ML estimates for real and hypothetical materials

LiAuSn4 intermetallic [#123] by ML-r2SCAN → bare plasma frequency ωpl 6.68 eV
In3GaP4 [P-43m], Mg on In's site by ML-r2SCAN with HSE06 band edges (remark: further charges may be stable) → (-/0) CTL above the VBM 0.05 eV
Ba5Pt2Sb [I4/mcm], (110) surface by ML-r2SCAN → E_vac − EF 2.25 eV
actinium tantalum oxide AcTaO4 [#88] by ML-r2SCAN → average electron effective mass 2.00 m₀